Estimates, from a fitted model

For each compound: ML-estimated static dielectric constant; ML-estimated energy of formation [eV/atom]
Ba$_2$TbCe$_{0.018}$Ta$_{0.01}$Nb$_{0.99}$O$_{6.036}$: 41.2 -3.41
CoF6Mn: 6.0 -2.43
AsBa$_2$LaO$_6$: 19.7 -2.94
Li2Ba(SO3)2: 7.8 -2.22
ClHO$_4$Pb$_4$: 19.3 -1.18
NaNbO$_4$Zn: 13.0 -2.45
MnO$_7$Pb$_2$Si$_2$: 15.4 -2.35
Ce$_2$Cl$_6$O$_{19}$: 6.4 -0.73
Lu$_{1.2}$Sr$_{2.295}$Ca$_{0.405}$IrO$_{7.35}$: 18.4 -2.70
BGeHO$_4$: 5.7 -2.03
TlAlW2O8: 9.1 -2.31
Mn3Nb2Cu4O12: 18.8 -1.89
C$_2$Ge$_3$N$_2$O$_9$Ti: 8.2 -1.58
Ba$_2$TbSb$_{0.06}$Nb$_{0.94}$Nd$_{0.018}$O$_{6.036}$: 37.9 -3.38
Ca4AlSeN3: 13.7 -1.42
NiVGeO4(OH): 10.6 -1.86